Neural-network predictions

[ML-r2SCAN+rVV10 on a learned potential's paths] hexagonal Nb5GaAs2 (P-6m2), diffusion of interstitial Nb, path: the easiest: migration barrier = 0.6 eV
[ML-HSE06 on a learned potential's paths] Sr2Sn (Fm-3m), Sr migration by the vacancy mechanism, charge: 2, path: the easiest: migration barrier = 0.5 eV
[ML-r2SCAN on a learned potential's paths] Zr6Si2O15 (Cm), Si migration by the vacancy mechanism, charge: 3, path: the easiest: migration barrier = 2.7 eV
[ML-HSE06 on a learned potential's paths] HgAl2Se2 (P-6m2), Hg migration by the vacancy mechanism, charge: 2, path: the easiest: migration barrier = 0.9 eV
[ML-HSE06 on a learned potential's paths] monoclinic Y5Ta2O12 (C2/m), diffusion of interstitial Y, ion charge: 3, path: the easiest: migration barrier = 2.4 eV
[ML-HSE06 on a learned potential's paths] rhombohedral Ag3PO4 (R3c), migration of the O vacancy, ion charge: -2, path: the easiest: migration barrier = 0.6 eV
[ML-r2SCAN on a learned potential's paths] ZrGe2 (Cmcm), Ge migration by the vacancy mechanism, path: the easiest: migration barrier = 0.3 eV
[ML-r2SCAN on a learned potential's paths] Ag3IF2 (C2/m), F migration by the vacancy mechanism, charge: -1, path: the easiest: migration barrier = 0.3 eV
[ML-HSE06 on a learned potential's paths] monoclinic KAu3GeS4 (C2/c), migration of the Ge vacancy, ion charge: 1, path: the easiest: migration barrier = 1.3 eV
[ML-HSE06 on a learned potential's paths] orthorhombic Hf3GeO7 (Cmcm), migration of the Hf vacancy, ion charge: 3, path: the easiest: migration barrier = 2.6 eV
[ML-r2SCAN+rVV10 on a learned potential's paths] rhombohedral HgCd4S5 (R3m), diffusion of interstitial S, path: the easiest: migration barrier = 0.4 eV
[ML-HSE06 on a learned potential's paths] ordered inverse spinel Mg2SnO4 (P4122), diffusion of interstitial Mg, ion charge: 2, path: the easiest: migration barrier = 0.6 eV
[ML-HSE06 on a learned potential's paths] rhombohedral Ni2O(O2) (R-3m), diffusion of interstitial O, ion charge: 3, path: the easiest: migration barrier = 1.3 eV
[ML-r2SCAN on a learned potential's paths] triclinic CaAg2WS4 (P-1), migration of the Ag vacancy, ion charge: 1, path: the easiest: migration barrier = 0.3 eV
[ML-HSE06 on a learned potential's paths] cubic CaTe (Fm-3m), migration of the Te vacancy, ion charge: -2, path: the easiest: migration barrier = 2.0 eV
[ML-HSE06 on a learned potential's paths] triclinic CaLa2SmBO7 (P-1), diffusion of interstitial Ca, ion charge: 2, path: the easiest: migration barrier = 0.5 eV
[ML-r2SCAN on a learned potential's paths] trigonal Cr2TiCN2 (P-3m1), migration of the N vacancy, path: the easiest: migration barrier = 2.8 eV
[ML-r2SCAN+U+rVV10 on a learned potential's paths] orthorhombic Rb2NaCoCl6 (Immm), migration of the Cl vacancy, ion charge: -1, path: the easiest: migration barrier = 0.6 eV
[ML-r2SCAN on a learned potential's paths] rhombohedral Y6MoO12 (R-3), migration of the Y vacancy, ion charge: 3, path: the easiest: migration barrier = 2.5 eV
[ML-HSE06 on a learned potential's paths] rhombohedral NiBr2 (R-3m), diffusion of interstitial Ni, ion charge: 2, path: the easiest: migration barrier = 1.1 eV
[ML-r2SCAN on a learned potential's paths] cubic MnCu7 (Fm-3m), diffusion of interstitial Cu, path: the easiest: migration barrier = 0.1 eV
[ML-r2SCAN+U on a learned potential's paths] NiTeS4 (P2/c), Ni migration by the vacancy mechanism, charge: 2, path: the easiest: migration barrier = 1.4 eV
[ML-r2SCAN+rVV10 on a learned potential's paths] tetragonal CuScSiS4 (I-4), diffusion of interstitial Si, ion charge: 2, path: the easiest: migration barrier = 0.8 eV
[ML-r2SCAN on a learned potential's paths] triclinic Cu13Si2 (P-1), diffusion of interstitial Cu, path: the easiest: migration barrier = 0.1 eV
[ML-HSE06 on a learned potential's paths] monoclinic HfPtB2 (P21/c), migration of the Hf vacancy, path: the easiest: migration barrier = 3.6 eV
[ML-r2SCAN on a learned potential's paths] monoclinic YCuGe3 (P2/m), diffusion of interstitial Ge, path: the easiest: migration barrier = 0.3 eV
[ML-r2SCAN on a learned potential's paths] cubic Eu3HgO (Pm-3m), diffusion of interstitial O, path: the easiest: migration barrier = 0.7 eV
[ML-HSE06 on a learned potential's paths] triclinic Sc4Ge3Sb3Te12As6 (P-1), migration of the As vacancy, ion charge: -2, path: the easiest: migration barrier = 1.0 eV
[ML-r2SCAN on a learned potential's paths] cubic Zn4Se3S (P-43m), migration of the Zn vacancy, ion charge: 2, path: the easiest: migration barrier = 1.1 eV
[ML-r2SCAN on a learned potential's paths] Zn2OS (I-42d), O migration by the interstitial mechanism, path: the easiest: migration barrier = 0.9 eV
[ML-r2SCAN on a learned potential's paths] orthorhombic BeSi2 (Cmcm), diffusion of interstitial Si, path: the easiest: migration barrier = 0.4 eV
[ML-HSE06 on a learned potential's paths] tetragonal Ba7ZnTi8O24 (I4mm), migration of the O vacancy, ion charge: -2, path: the easiest: migration barrier = 0.6 eV